Machine-learning estimates, not calculations

Compound  Theory  Remark  Work of separation [J/m²]
ZnGa2Se4(001) covered by CaZrO3(010)  ML-r2SCAN+rVV10  -  1.53
Sc(0001) on Zr-ended SrZrO3(101) (orthorhombic perovskite structure)  ML-r2SCAN+rVV10  this method failed a lab check: a work of adhesion's change between two substrates  1.95
Mg2Si(111) covered by Co2AlSi2(01-11)  ML-r2SCAN+rVV10  this method failed a lab check: work of separation  1.33
Pbcn V2C(010) on Pm-3m MgAg(100)  ML-r2SCAN+rVV10  -  2.52
I4/mcm Ir3Si(101) on C2/m Nb6C5(11-1)  ML-r2SCAN+rVV10  -  4.09
Si2N2O(010)–AgMg(110) interface  ML-r2SCAN+rVV10  this method failed its lab check  1.65
Co2B(101) covered by Cu3Sn(001)  ML-r2SCAN+rVV10  -  2.89
P42/mnm Ti2N(210) on Fm-3m NiSi2(110)  ML-r2SCAN+rVV10  -  3.28